A fitted model's guesses for known or invented materials (not first-principles results)

orthorhombic Ti3CuS (space group Cmcm) by ML-r2SCAN+rVV10 => K0 147 GPa
ZnTe/AlAs1−xSbx (x = 0.0625) heterojunction on a (001) InAs substrate by ML-HSE06 + spin-orbit coupling (remark: this method failed a lab check) => valence-band offset (ZnTe minus AlAs0.9375Sb0.0625) 0.0 eV